Formula, Symmetry, System, Functional, Remark, (+1/0) donor level above the valence band [eV]
SrPb2S3, Immm, Sr on Pb's site, ML-HSE, further charges may be stable, 0.0